Machine-learning estimates, not calculations

crystal	symmetry	case	theory	remark	result
HfZrO4	Pc	La on Zr's site next to P on Zr's site, an ordered alloy	estimated HSE06 hybrid DFT	shallow levels aren't counted	transition level above valence band (+1/0) 0.83 eV
zinc-blende InP	F-43m	C on P's site next to La on In's site	ML-HSE06 hybrid DFT	-	binding energy (positive if they attract) (C_P(-1) + La_In(0) + h⁺ → C_P–La_In(0)) 0.28 eV